Machine-learning estimates, not calculations

With ML-r²SCAN+rVV10, we obtain for Pm-3m TmTl(111) on a P42/mnm MgF2(101) substrate (remark: this method failed a lab check: work of separation) a work of separation W_sep of 1.11 J/m^2.
Calculations on P63/mmc Os(10-10) on P6/mmm FeSn(0001) with ML-r²SCAN+rVV10 yield a work of separation W_sep of 5.06 J/m^2.
Calculations on P-6m2 WC(11-20) on a P63/mmc Zr3Al3C5(0001) substrate with ML-r²SCAN+rVV10 yield a work of separation W_sep of 3.56 J/m^2.
Calculations on P63/mmc Na3Sb(0001) on a Pa-3 ZnSe2(100) substrate with ML-r²SCAN+rVV10 yield a work of separation W_sep of 0.53 J/m^2.
Calculations on R-3m Bi(0001) on P21/m ZrSe3(001) with ML-r²SCAN+rVV10 (remark: this method failed a lab check: work of separation) yield a work of separation W_sep of 0.4 J/m^2.
With ML-r²SCAN+rVV10, we obtain for Fm-3m Al(111) on R-3c NaNO3(10-11) (remark: this method failed a lab check: work of separation) a work of separation W_sep of 0.36 J/m^2.
Calculations on Fm-3m Co2FeAl(110) on Fm-3m MgSe(100) with ML-r²SCAN+rVV10 (remark: this method failed a lab check: work of separation) yield a work of separation W_sep of 1.01 J/m^2.
With ML-r²SCAN+rVV10, we obtain for CoAl(110) on MgSiN2(100) (β-NaFeO2 structure) (remark: this method failed its lab check) a work of separation W_sep of 2.15 J/m^2.